Surrogate-model predictions

Crystal	Symmetry	Case	Theory	Remark	Result
α-quartz SiO2	-	As on O's site next to interstitial O	estimated HSE06	shallow levels aren't counted	energy of the +1/0 transition above the valence band top 3.32 eV
β-Ga2O3	C2/m	W atom occupying a Ga site paired with an O vacancy	surrogate HSE06	shallow levels aren't counted	location of ε(+2/+1) above the valence band edge 2.45 eV
cassiterite (SnO2)	-	Cd_Sn-Si_Sn pair	ML-estimated HSE06	shallow levels aren't counted	transition level above valence band (0/-1) 0.99 eV
rutile TiO2	-	Mn_Ti-Fe_i complex	ML-predicted HSE06	shallow levels aren't counted	location of ε(+1/0) above the valence band edge 2.04 eV
wurtzite GaN	P63mc	interstitial Be next to interstitial H	ML-predicted HSE06	shallow levels aren't counted	transition level above valence band (+3/+1) 1.44 eV
HfO2	Pca21	Cd at a site normally held by Hf and the N_O substitutional defect side by side	surrogate HSE06	shallow levels aren't counted	transition level above valence band (-1/-2) 2.46 eV
α-Al2O3	-	complex of a hafnium atom occupying an aluminum site and antimony in place of one aluminum atom	ML-HSE06	shallow levels aren't counted	transition level above valence band (0/-1) 6.19 eV
β-Si3N4	-	Ge_Si substitutional defect immediately neighbouring the Na interstitial	estimated HSE06	shallow levels aren't counted	position of the -1/-3 level above the VBM 5.74 eV
4H-SiC	P63mc	Se at a site normally held by Si with the Ti-on-Si substitution as its nearest neighbour	estimated HSE06	shallow levels aren't counted	0/-1 charge-state transition energy above the VBM 2.88 eV
bixbyite In2O3	-	missing O atom next to an extra, interstitial K atom	estimated HSE06	shallow levels aren't counted	+2/+1 charge-state transition energy above the VBM 2.33 eV
zinc-blende AlAs	-	extra H atom between lattice sites directly beside Fe substituting for Al	surrogate HSE06	shallow levels aren't counted	location of ε(+1/0) above the valence band edge 0.38 eV
diamond cubic Si	Fd-3m	complex of cadmium on the silicon site and a Cl_i interstitial	estimated HSE06	shallow levels aren't counted	E(0/-1) − E_VBM 0.6 eV
monoclinic ZrO2	-	Si on O's site next to Sr on Zr's site	ML-HSE06	shallow levels aren't counted	0/-1 level, VBM-referenced 3.36 eV
fluorite CaF2	-	Si occupying one Ca site immediately neighbouring Te at a site normally held by F	ML-HSE06	shallow levels aren't counted	transition level above valence band (+1/-1) 7.16 eV
w-AlN	-	C on Al's site next to interstitial C	ML-HSE06	shallow levels aren't counted	+1/-1 level, VBM-referenced 3.05 eV
InGaZnO4	P2/m	substitutional Be on the In site immediately neighbouring the Cd_Ga substitutional defect, an ordered alloy	surrogate HSE06	shallow levels aren't counted	(-1/-2) level measured from the valence band maximum 1.29 eV
bixbyite Y2O3	-	Mg at a site normally held by Y adjacent to a single O interstitial	ML-predicted HSE06	shallow levels aren't counted	(0/-1) level measured from the valence band maximum 1.39 eV
MgO	Fm-3m	In atom occupying a Mg site paired with a Mg_O substitution	surrogate HSE06	shallow levels aren't counted	location of ε(0/-1) above the valence band edge 4.55 eV
HfSiO4	I41/amd	Sr on Hf's site next to a vacancy of Si	surrogate HSE06	shallow levels aren't counted	E(+1/0) − E_VBM 0.45 eV
bulk hexagonal BN	-	Lu_B substitutional defect immediately neighbouring a single C atom replacing B	ML-estimated HSE06	shallow levels aren't counted	ε(-1/-2) above the valence band maximum 5.53 eV
zinc-blende GaAs	-	Mo occupying one Ga site adjacent to an empty Ga lattice site	ML-HSE06	shallow levels aren't counted	transition level above valence band (-1/-2) 0.88 eV
wurtzite ZnO	-	Li_i-N_i pair	ML-estimated HSE06	shallow levels aren't counted	+2/+1 level, VBM-referenced 0.53 eV
quartz-type GeO2	-	Br on O's site next to Y on Ge's site	ML-HSE06	shallow levels aren't counted	transition level above valence band (+2/+1) 0.94 eV
Ge-I	-	interstitial C next to interstitial N	surrogate HSE06	shallow levels aren't counted	+1/0 level relative to the VBM 0.14 eV